Estimates, from a fitted model

ML-estimated atomic volume [Å³]
K3YV2S8: 26.3
CsCa4As3: 32.6
Hg3PBrO4: 16.96
YbRh2Al2: 17.38
DyPb2O4: 17.15
Cu2Al [I4/mmm]: 12.71
Cs2GeS3 [C2/m]: 33.9
PrCr2Ge2N: 15.41
Gd3CoB7: 11.77
CsFeH3: 16.33
Sr2NiSO6: 12.11
Er2Ca2O5: 14.15
ZnSiH2O4: 11.08
PrRbO3: 17.57
Na5BiO4: 15.50
NaBi4Ta3S14: 23.1